Estimates from a network trained on simulations for materials that may not exist.

ML-r2SCAN run on Ba4Rh3NbO12 [R-3m] finished: predicted band gap = 0.00 eV
ML-r2SCAN run on AgIn(SO4)2 [R-3] finished: predicted band gap = 3.61 eV
ML-r2SCAN run on Mg5Ga4Al [P4/mmm] finished: predicted band gap = 0.00 eV
ML-r²SCAN+rVV10 run on LaAs2 [Cmce] finished: predicted band gap = 0.00 eV
ML-r2SCAN run on LuHfTaAs4 [P21] finished: predicted band gap = 0.00 eV
ML-rev-vdW-DF2 run on AgScSnS3 [Pnma] finished: predicted band gap = 0.94 eV
ML-r2SCAN run on La3Ni3Ge [C2/m] finished: predicted band gap = 0.00 eV
ML-r2SCAN run on ZrPu2O8 [C2/m] finished: predicted band gap = 0.83 eV